Predictions of a model fitted to DFT for materials that may not exist (not simulated directly)

* tetragonal Nb3CrNi12 [P4/mmm, No. 123]: ML-DFT (r2SCAN) resistivity scaling figure of merit ρλ for the best axis 22.8 ×10⁻¹⁶ Ω m²
* tetragonal Au2MnGe [P4/mmm, No. 123]: ML-DFT (r2SCAN) interband contribution to ε2 at 0.75 eV 49.0
* orthorhombic ZrTiO3 [Pbca, No. 61]: ML-r2SCAN+U total magnetic moment per atom 0.000 Bohr magnetons per atom
* orthorhombic Ca2SbN3 [Cmc21, No. 36]: ML-DFT (r2SCAN) max. energy harvesting FoM 19.59 GPa